Compound	Symmetry	Case	Theory	Remark	Result
TbNi₂Ga₃	P6/mmm, No. 191	-	ML-DFT-r2SCAN	-	bulk resistivity at room temperature 17.6 μΩ cm
LiNi3O4	C2/m	-	ML-r²SCAN+U, with HSE06's ε∞	-	total (electronic + ionic) dielectric constant 14.5
R-3m Bi2Se3(0001) on P-4m2 InGaAs2(112) [zincblende (110)]	-	-	ML-r²SCAN+rVV10 with HSE06 band edges	-	Ev(Bi₂Se₃) - Ev(InGaAs₂) -0.84 eV
amorphous Zr56W35Mo9	-	-	ML-DFT-r2SCAN	a learned potential made the glass	material density 10.30 g/cm³
K₃TaPo₃Se	R3m, No. 160	(112̄0)-oriented surface	ML-r²SCAN+rVV10	-	valence band maximum below the vacuum level 3.81 eV
BaZn2Sb2	Pnma	-	ML-r²SCAN+rVV10	-	electron effective mass m* 0.29 mₑ
Na₂O(110) (Fm3̄m)/GaP(100) (F4̄3m)	-	-	ML-r²SCAN+rVV10	this method failed a lab check	interfacial work of separation 1.38 J/m^2
MgC2O4	Pmna	interstitial H	ML-DD-RSH-CAM	further charges may be stable	(0/1-) defect level above the top of the valence band 6.44 eV
Ti₂Co₂GeTe	Pmc2₁, No. 26	-	ML-DFT-r2SCAN	-	G-modulus 64 GPa
Ba₂Ga₃₅Cu₂₈Ag₃Pd₇	P6̄m2, No. 187	-	ML-DFT-r2SCAN	-	predicted band gap Eg 0.00 eV
CdHgBr₄	Pc, No. 7	-	ML-DFT-HSE06	-	predicted band gap Eg 3.13 eV
RbMgAsCl6	P312	-	ML-r²SCAN+rVV10	-	electron effective mass m* 2.15 mₑ
MgSnTeO₆	P312, No. 149	-	ML-DFT-r2SCAN	-	predicted band gap Eg 2.89 eV
Rb₂PtS₂(011) (Immm)/HgI₂(001) (P4₂/nmc) junction, coincidence cell 2	-	-	ML-r²SCAN+rVV10 with HSE06 band edges	-	Ev(Rb₂PtS₂) - Ev(HgI₂) 1.42 eV
Fr₂TiTe₃	Cmcm, No. 63	-	ML-r²SCAN+rVV10	-	predicted band gap Eg 0.64 eV
AgAlSe₂(110) (I4̄2d) with a ThNi₂(0001) (P6/mmm) overlayer	-	-	ML-r²SCAN+rVV10 with HSE06 band edges	this method failed a lab check	n-type Schottky barrier 0.57 eV
CuZn₂InSe₄	I4̄2m, No. 121	(112)-oriented surface	ML-r²SCAN+rVV10	-	valence band maximum below the vacuum level 5.27 eV
V₂GaSn	P1̄, No. 2	-	ML-DFT-r2SCAN	-	bulk resistivity at room temperature 85 μΩ cm
NdPt2Ge	Pmmn	-	ML-DFT-r2SCAN	-	bulk modulus 126 GPa
Sn4GeTe4S	R3m	-	ML-HSE06 with spin-orbit coupling where it matters, over all directions	-	electron effective mass m* 0.183 mₑ
amorphous Ca0.9Nd0.1O1.05 on Si	-	-	ML-r²SCAN with hybrid band edges	a learned potential made the glass; this method failed a lab check; 4f levels left out	conduction-band offset ΔEc (Ca₀.₉Nd₀.₁O₁.₀₅ relative to Si) 1.12 eV
KSc₂Ta₇C₉	P4/mmm, No. 123	-	ML-DFT (LDA)	-	heat of formation -0.59 eV/atom
interface of BaₓSr₁₋ₓTiO₃ (x = 0.5) with KNbO₃ grown on La₀.₅Y₀.₅ScO₃(001)	-	-	an ML model of a dielectric-dependent hybrid+SOC	this method failed a lab check	Ev(Ba₀.₅Sr₀.₅TiO₃) - Ev(KNbO₃) 0.17 eV
RbNaTl₂Br₂F₆	P1̄, No. 2	bromine self-interstitial (Brᵢ), at the allowed chemical potentials that minimize its formation energy	ML-r²SCAN with HSE06 band edges	further charges may be stable	defect formation energy at mid-gap 1.74 eV
Mg₂₄AsN₁₅	R3̄, No. 148	(404̄1)-oriented surface	ML-DFT-r2SCAN	-	valence band maximum below the vacuum level 3.50 eV
BaGeO₂(SO₄)	P2₁/c, No. 14	-	ML-DFT-r2SCAN	-	clamped-ion dielectric permittivity ε(∞) 2.89
In0.8125Ga0.1875As/AlAs0.3125Sb0.6875 on InP(001)	-	-	ML-HSE06+SOC	this method failed a lab check	Ec(AlAs₀.₃₁₂₅Sb₀.₆₈₇₅) - Ec(In₀.₈₁₂₅Ga₀.₁₈₇₅As) 1.03 eV
B in Ni at 900 K	-	-	ML-DFT-r2SCAN	-	grain-boundary segregation free energy ΔG_seg -1.58 eV
AlTi₄N₃(0001) (P6₃/mmc)/La₂O₃(0001) (P3̄m1)	-	-	ML-r²SCAN+rVV10	this method failed a lab check	interfacial work of separation 2.17 J/m^2
HfSi on α-Ga2O3(0001)	-	-	ML-DFT-r2SCAN	-	interfacial energy -2.88 J/m^2
amorphous Ge41Nb23Ca20Ta16 oxide	-	-	ML-r²SCAN+rVV10	a learned potential made the glass	energy of formation from the elements -2.52 eV/atom
CdBiO₂F	P2₁/m, No. 11	(101̄)-oriented surface, from the bulk band edges	ML-DFT-HSE06	-	valence band maximum below the vacuum level 6.37 eV